compound	space group	method	interband part of Im ε(ω) at a photon energy of 3 eV
CoNi4Zn	P4/mmm	ML-r2SCAN	11.5
Sr2Ni4InSb3	P-4m2	ML-r2SCAN	7.08
SrAgSc	P-6m2, No. 187	ML-r2SCAN	4.72
Tb2MgSc2	P4/mbm, No. 127	ML-r2SCAN	9.2
Zr4GaSi	I422	ML-r2SCAN	13.7
Mg4Cu2Ga3	C2/m	ML-r2SCAN	13.1
NiPdFeSb	F-43m, No. 216	ML-r2SCAN	12.1
Mg2PtSn2	C2/m, No. 12	ML-r2SCAN	16.4
Sc2Mg3Mo	R-3m, No. 166	ML-r2SCAN	10.9
NdAl4B	P6/mmm	ML-r2SCAN	18.3
Sc3Al2Au	P4/mmm, No. 123	ML-r2SCAN	11.5
Ga5Ru2Pt	I4/mcm, No. 140	ML-r2SCAN	13.9
ZnMgPd5Si2	P4/mmm, No. 123	ML-r2SCAN	7.8
CaRhZn4	Pmma, No. 51	ML-r2SCAN	8.8
CeAu3As7	R-3c	ML-r2SCAN	19.0
Ta4Nb4SiGe3	Cm	ML-r2SCAN	17.3